Estimates, from a fitted model

For each compound: ML-estimated band gap [electronvolts]; ML-estimated formation enthalpy [eV/at.]
InNa$_3$BaS$_4$ = 3.09 -1.4
BiBaS$_2$F = 1.16 -1.9
Zr0.85Si0.15O2 = 5.56 -3.7
ZrAgYS$_4$ = 1.83 -1.7
Zn$_{0.99}$Cd$_{0.01}$Te = 2.26 -0.60
Cu$_{0.5}$Ag$_{0.5}$In$_5$S$_8$ = 1.48 -0.68
CoKSe$_2$O$_8$ = 2.85 -1.1
Tl$_2$SeI$_6$ = 1.22 -0.26
SrHg$_{0.85}$Fe$_{0.15}$SnS$_4$ = 2.16 -1.0
WBr₂O₆ = 3.26 -0.65
BaIn4Se7 = 2.08 -0.9
tetragonal Cd$_3$As$_{1.2}$P$_{0.8}$ (P4$_2$/nmc) = 0.19 -0.19
Eu$_2$S$_3$ = 1.69 -2.2
Ca3Nb2SnO10 = 3.88 -3.0
CuGa$_{0.27}$Cr$_{0.73}$O$_2$ = 2.95 -1.7
ZrLa$_2$Se$_5$ = 1.08 -2.0